Estimates for ideal, clean interfaces

tetragonal AgGaSe₂(110) on top of cubic CaSe(100) / ML-r2SCAN+rVV10 / work of separation W_sep: 0.51 J m⁻²
orthorhombic Cu₃Ge(001) on top of monazite NdPO₄(010) / ML-r2SCAN+rVV10 (remark: this method failed a lab check: work of separation) / work of separation W_sep: 0.56 J m⁻²
P2/c YTaO4(001) on I41/amd TiO2(101) / ML-r2SCAN+rVV10 / work of separation W_sep: 1.3 J m⁻²
Pnma PdSi(101) on P63/mmc InGaO3(0001) / ML-r2SCAN+rVV10 (remark: this method failed a lab check: work of separation) / work of separation W_sep: 1.23 J m⁻²
cubic SrCl₂(111) on top of β-PbF₂(111) / ML-r2SCAN+rVV10 / work of separation W_sep: 0.52 J m⁻²
L12 ThRh₃(111) on top of orthorhombic ZrSi(001) / ML-r2SCAN+rVV10 / work of separation W_sep: 3.74 J m⁻²
hexagonal ZnO(0001)B on top of hexagonal GaN(0001)A / ML-r2SCAN+rVV10 / work of separation W_sep: 4.34 J m⁻²
cubic NbO(100) on top of orthorhombic CrB(010) / ML-r2SCAN+rVV10 / work of separation W_sep: 6.37 J m⁻²
orthorhombic Y₄C₅(010) on top of hexagonal YGa₂(0001) / ML-r2SCAN+rVV10 / work of separation W_sep: 2.74 J m⁻²
fcc Al(111) on top of cubic LaS(100) / ML-r2SCAN+rVV10 / work of separation W_sep: 1.2 J m⁻²
orthorhombic Mo₂C(101) on top of trigonal HfTe₂(0001) / ML-r2SCAN+rVV10 / work of separation W_sep: 1.57 J m⁻²
A15 Nb₃Au(100) on top of anti-PbCl2-type Cs₂S(100) / ML-r2SCAN+rVV10 (remark: this method failed a lab check: work of separation) / work of separation W_sep: 1.07 J m⁻²